Crystal, Space group, System, Functional, Defect formation energy [eV]
NpAgTlS₃, "Cmcm, #63", "neutral silver vacancy (VAg), Ag-rich conditions", ML-r2SCAN+rVV10, 1.0
Cu₂Tc₅C₃, "R3̄m, #166", "neutral copper vacancy (VCu), Cu-rich conditions", ML-DFT-r2SCAN, 1.1